Machine-learning estimates, not calculations

Within ML-predicted r²SCAN+rVV10, I-42d AgAlTe2(110) on R-3m Sr2NI(10-14) is found to have a work of separation of 0.7 J/m².